VHfRu2 (space group Fm-3m), (221) surface by ML-DFT (r2SCAN) => work function φ 3.91 eV
Ga0.8125In0.1875Sb/Hg0.6875Zn0.3125S0.0625Se0.5625Te0.375 interface, coherently strained to (110)-oriented GaSb by ML-HSE06 + SOC (remark: this method failed a lab check) => valence band offset of In0.1875Ga0.8125Sb with respect to Hg0.6875Zn0.3125S0.0625Se0.5625Te0.375 0.66 eV